an ML model of a learned potential gives a-Ge–Sb–Se (28 at.% Ge, 15 at.% Sb and 57 at.% Se) a mass density (ρ) of 4.71 g/cm3.
an ML model of a learned potential predicts that a-SiSrOx (Si:Sr = 73:27) has a mass density (ρ) of 2.89 g/cm3.
an ML model of a learned potential gives amorphous Al46Si41Sr13 oxynitride with 23% N a mass density (ρ) of 3.02 g/cm3.
an ML model of a learned potential gives amorphous As39Sb6Te46Se9 a mass density (ρ) of 5.31 g/cm3.
an ML model of a learned potential gives a-As–Te–Se (65 at.% As, 10 at.% Te and 25 at.% Se) a mass density (ρ) of 4.58 g/cm3.
an ML model of a learned potential gives a-SiLaSrOx (Si:La:Sr = 46:36:18) a mass density (ρ) of 4.39 g/cm3.
an ML model of a learned potential gives a-TeTaOx (Te:Ta = 72:28) a mass density (ρ) of 5.20 g/cm3.
an ML model of a learned potential gives a-AlSiTaOx (Al:Si:Ta = 69:26:5) a mass density (ρ) of 3.04 g/cm3.
an ML model of a learned potential predicts that a-LaSiTaOx (La:Si:Ta = 57:36:7) has a mass density (ρ) of 5.26 g/cm3.
an ML model of a learned potential gives amorphous GaAs alloy (atomic ratio Ga:As = 75:25) a mass density (ρ) of 4.80 g/cm3.
an ML model of a learned potential predicts that amorphous Si61Ta32Al7 oxynitride with 11% N has a mass density (ρ) of 3.94 g/cm3.
an ML model of a learned potential predicts that a-MgSiTiOx (Mg:Si:Ti = 39:31:30) has a mass density (ρ) of 3.17 g/cm3.
an ML model of a learned potential predicts that amorphous Si81La19 oxynitride with 29% N has a mass density (ρ) of 3.41 g/cm3.
an ML model of a learned potential predicts that amorphous Ge22Si31S47 has a mass density (ρ) of 2.37 g/cm3.
an ML model of a learned potential predicts that amorphous aluminum silicon oxide (Si/(Al+Si) = 0.24) has a mass density (ρ) of 2.76 g/cm3.
an ML model of a learned potential gives a-TiSiSrTaOx (Ti:Si:Sr:Ta = 53:30:9:8) a mass density (ρ) of 3.91 g/cm3.
an ML model of a learned potential gives a-Ge–As–Sb–Se (12 at.% Ge, 14 at.% As, 15 at.% Sb and 59 at.% Se) a mass density (ρ) of 4.50 g/cm3.
an ML model of a learned potential predicts that amorphous Al68As32 oxynitride with 26% N has a mass density (ρ) of 3.48 g/cm3.
an ML model of a learned potential gives a-Ga–Sb–Te (16 at.% Ga, 15 at.% Sb and 69 at.% Te) a mass density (ρ) of 5.67 g/cm3.
an ML model of a learned potential predicts that amorphous Si52Sc29Y15Ti4 oxide has a mass density (ρ) of 3.15 g/cm3.
an ML model of a learned potential predicts that a-Ge–Si–Sb–Te–Se (8 at.% Ge, 33 at.% Si, 16 at.% Sb, 19 at.% Te and 24 at.% Se) has a mass density (ρ) of 4.32 g/cm3.
an ML model of a learned potential predicts that a-Se–S (19 at.% Se and 81 at.% S) has a mass density (ρ) of 2.40 g/cm3.
an ML model of a learned potential predicts that amorphous Si67Sc17Mg16 oxynitride with 15% N has a mass density (ρ) of 2.70 g/cm3.
an ML model of a learned potential gives amorphous Al55Te36La9 oxide a mass density (ρ) of 4.13 g/cm3.
an ML model of a learned potential predicts that a-Si-Y-Sc-O-N (cation ratio Si:Y:Sc = 57:24:19, N/(N+O) = 0.28) has a mass density (ρ) of 3.53 g/cm3.
an ML model of a learned potential predicts that a-SiSrTaTiOx (Si:Sr:Ta:Ti = 64:21:9:6) has a mass density (ρ) of 3.30 g/cm3.
an ML model of a learned potential gives a-Ga–As–S (18 at.% Ga, 14 at.% As and 68 at.% S) a mass density (ρ) of 2.88 g/cm3.
an ML model of a learned potential gives a-As–Te–Se (17 at.% As, 34 at.% Te and 49 at.% Se) a mass density (ρ) of 4.84 g/cm3.
an ML model of a learned potential predicts that a-Si-Sr-Y-O-N (cation ratio Si:Sr:Y = 39:31:30, N/(N+O) = 0.25) has a mass density (ρ) of 4.09 g/cm3.
an ML model of a learned potential predicts that amorphous As oxynitride with 23% N has a mass density (ρ) of 3.94 g/cm3.
an ML model of a learned potential predicts that a-Si–Sb–Te–S (37 at.% Si, 23 at.% Sb, 22 at.% Te and 18 at.% S) has a mass density (ρ) of 4.06 g/cm3.
an ML model of a learned potential gives a-Si-Y-Ta-O-N (cation ratio Si:Y:Ta = 45:42:13, N/(N+O) = 0.34) a mass density (ρ) of 4.76 g/cm3.